Surrogate-model predictions for possibly hypothetical materials (not calculations)

## AuOBr (R-3)
ML-DFT (r2SCAN) results
Debye characteristic temperature from the first moment of the phonon spectrum: 470 K